ML estimates for known or invented materials

| Formula | Space group | Method | Result |
|---|---|---|---|
| SrSeO3 (strontium selenite) | No. 2 | ML-r2SCAN | CB1–CB2 separation 0.11 eV |
| Sr2IrPd4Ta3 | No. 115 | ML-r2SCAN | imaginary part of the interband dielectric function at 0.5 eV 64 |